Within ML-PBEsol, Rh2Zr3N5 [Cmmm] is found to have a shear modulus of 112 GPa. Within ML-r2SCAN, the (30-31) facet of DyPdIn [P-62m, no. 189] is found to have a work function φ of 3.8 eV. Within ML-r2SCAN with HSE06 band edges, the interface between LaPt₅ and diamond(110) (remark: this method failed a lab check) is found to have an electron injection barrier of 4.1 eV. Within ML-r2SCAN+rVV10, GdAg₃Te₄ [R-3m, no. 166] is found to have a B0 of 52 GPa. amorphous Zr₀.₇Nb₀.₃O₁.₃₁N₀.₅₆/GaN was studied in ML-r2SCAN with hybrid band edges (remark: a learned potential made the glass; this method failed a lab check), where its ΔEc (Zr₀.₇Nb₀.₃O₁.₃₁N₀.₅₆ minus GaN) equals 0.3 eV. Within ML-r2SCAN+rVV10, Li₂AcBS₄ [I-42m, no. 121] is found to have a hole mass of 0.8 m0. Within ML-r2SCAN+rVV10 with HSE06 band edges, Fm-3m Ni(100) on Cm AlGa3N4(010) [wurtzite (11-20)] (remark: this method failed a lab check) is found to have an electron injection barrier of 1.6 eV. Rb₂KLuCl₆ [Fm-3m, no. 225] was studied in ML-r2SCAN+rVV10, where its shear modulus equals 9 GPa.